Estimates for ideal, clean interfaces

surrogate r2SCAN+rVV10 gives PdAs₂(100) (Pa-3) deposited on TaB₂(10-12) (P6/mmm) a work of separation of 2.8 J/m².
surrogate r2SCAN+rVV10 predicts that Fm-3m PtIn2(110) on P63/mmc C(0001) has a work of separation of 0.3 J/m².
surrogate r2SCAN+rVV10 gives Fm-3m Rh(111) on I4/mmm OsAl2(001) (remark: this method failed a lab check: work of separation) a work of separation of 4.5 J/m².
surrogate r2SCAN+rVV10 predicts that F-43m ZnS(111)B on Cmcm BaZnOS(001) has a work of separation of 0.6 J/m².
surrogate r2SCAN+rVV10 predicts that Hf₃Si₂(110) (P4/mbm) deposited on FeCo(110) (Pm-3m) has a work of separation of 4.3 J/m².
surrogate r2SCAN+rVV10 gives P4/mmm MnPt(001) on Pm-3m LaCd(111) a work of separation of 2.7 J/m².
surrogate r2SCAN+rVV10 predicts that NiTe₂(0001) (P-3m1) deposited on AgGaS₂(101) (I-42d) (remark: this method failed a lab check: work of separation) has a work of separation of 0.4 J/m².
surrogate r2SCAN+rVV10 predicts that I-42m Cu2ZnGeSe4(001) on I-42m Cu2CdSnTe4(001) has a work of separation of 0.5 J/m².
surrogate r2SCAN+rVV10 predicts that Zr₂Se(010) (Pnnm) deposited on CoGe₂(110) (Cmce) has a work of separation of 3 J/m².
surrogate r2SCAN+rVV10 predicts that Pm-3m NbIr3(110) on Pnma PtGe(001) has a work of separation of 4 J/m².
surrogate r2SCAN+rVV10 gives ScPt(110) (Pm-3m) deposited on In₄Te₃(010) (Pnnm) (remark: this method failed a lab check: work of separation) a work of separation of 0.8 J/m².
surrogate r2SCAN+rVV10 gives RbLaSe₂(10-14) (R-3m) deposited on Hg₃S₂Cl₂(100) (I2₁3) a work of separation of 0.8 J/m².
surrogate r2SCAN+rVV10 predicts that MoO₂(010) (P2₁/c) deposited on GeS(100) (Pnma) (remark: this method failed a lab check: work of separation) has a work of separation of 0.3 J/m².
surrogate r2SCAN+rVV10 gives Zr(10-10) (P6₃/mmc) deposited on CaMg₂N₂(10-11) (P-3m1) (remark: this method failed a lab check: work of separation) a work of separation of 1.9 J/m².
surrogate r2SCAN+rVV10 gives CoAl(100) (Pm-3m) deposited on B₁₃C₂(0001) (R-3m) a work of separation of 5.1 J/m².
surrogate r2SCAN+rVV10 gives RbHoO₂(10-14) (R-3m) deposited on AlTaO₄(010) (Pbcn) a work of separation of 1.2 J/m².
surrogate r2SCAN+rVV10 predicts that TiIr₃(110) (Pm-3m) deposited on Bi₂O₂Se(101) (I4/mmm) (remark: this method failed a lab check: work of separation) has a work of separation of 2.4 J/m².
surrogate r2SCAN+rVV10 gives Fe(110) (Im-3m) deposited on HfTe₅(010) (Cmcm) a work of separation of 1.4 J/m².
surrogate r2SCAN+rVV10 predicts that C(0001) (P6₃/mmc) deposited on ZnS(111)B (F-43m) (remark: this method failed a lab check: work of separation) has a work of separation of 0.3 J/m².
surrogate r2SCAN+rVV10 gives Pmmn CuTe(001) on P63mc ZnS(0001)A (remark: this method failed a lab check: work of separation) a work of separation of 0.2 J/m².
surrogate r2SCAN+rVV10 predicts that LiPb(10-11) (R-3m) deposited on HoMg(100) (Pm-3m) has a work of separation of 2 J/m².
surrogate r2SCAN+rVV10 gives Sr₂NI(0001) (R-3m) deposited on SrMg₂N₂(0001) (P-3m1) a work of separation of 0.2 J/m².
surrogate r2SCAN+rVV10 predicts that PtAl(100) (P2₁3) deposited on AuSn(10-11) (P6₃/mmc) has a work of separation of 1.9 J/m².
surrogate r2SCAN+rVV10 gives IrGe(011) (Pnma) deposited on BaMoO₄(101) (I4₁/a) (remark: this method failed a lab check: work of separation) a work of separation of 0.6 J/m².